Surrogate-model predictions

[surrogate r2SCAN] rock-salt TiN, Nb_N–V_N complex: activation energy for migration = 3.86 eV
[estimated HSE06] α-Al2O3, Y on Al's site next to interstitial C (remark: shallow levels aren't counted): +4/+2 level relative to the VBM = 2.11 eV
[ML-estimated HSE06] quartz (SiO2) (P3221), vacant Si site paired with a K_i interstitial (remark: shallow levels aren't counted): transition level above valence band (0/-1) = 3.03 eV
[ML-HSE06] rutile TiO2 (P42/mnm), As on O's site next to Mg on Ti's site (remark: shallow levels aren't counted): position of the -2/-3 level above the VBM = 2.16 eV